Formula, Theory, Remark, Estimated Tauc gap [eV]
a-Al₃₂.₄Si₉.₁O₄₁.₅N₁₆.₉, ML-r2SCAN with HSE06's shift, a learned potential made the glass; this method failed a lab check, 4.99
amorphous Y46Co40La14 oxynitride with 45% N, ML-r2SCAN with HSE06's shift, a learned potential made the glass; this method failed a lab check, 3.03
amorphous niobium hafnium oxide (Nb₀.₆₈Hf₀.₃₂O₂.₃₄), ML-r2SCAN with HSE06's shift, a learned potential made the glass; this method failed a lab check, 4.25
"a-Se-Si-Ba-Sb (29 at.% Si, 22 at.% Ba and 6 at.% Sb, balance Se)", ML-r2SCAN with HSE06's shift, a learned potential made the glass; this method failed a lab check, 1.98
amorphous Sn47S36Te17, ML-r2SCAN with HSE06's shift, a learned potential made the glass; this method failed a lab check, 0.74
amorphous As58Se33Te9, ML-r2SCAN with HSE06's shift, a learned potential made the glass; this method failed a lab check, 1.12
amorphous aluminum hafnium indium oxide (Al₀.₄₇Hf₀.₄₃In₀.₁O₁.₇₁₅), ML-r2SCAN with HSE06's shift, a learned potential made the glass; this method failed a lab check, 5.13
amorphous silicon barium boron oxide (Si₀.₅₁Ba₀.₃B₀.₁₉O₁.₆₀₅), ML-r2SCAN with HSE06's shift, a learned potential made the glass; this method failed a lab check, 6.31